{"formula": "monolayer platinum ditelluride supported on indium(101)", "xc": "ML-r2SCAN+rVV10", "work of adhesion W_adh for rigid separation [J m-2]": 0.57}
{"formula": "germanium/MgS0.25Se0.5625Te0.1875 heterojunction (substrate: In0.25Al0.75As(001))", "xc": "ML-HSE06 + spin-orbit coupling", "remark": "this method failed a lab check", "conduction-band edge of the second layer above that of the first layer [eV]": 0.58}